Estimated by a model fitted to DFT

estimated r²SCAN+rVV10 predicts that the α-Pt<sub>2</sub>Si(101)/fcc Pd(110) interface has a work of separation of 3.3 J/m².
estimated r²SCAN+rVV10 gives the bcc Mo(100)/orthorhombic Ti<sub>3</sub>B<sub>4</sub>(001) interface a work of separation of 6.5 J/m².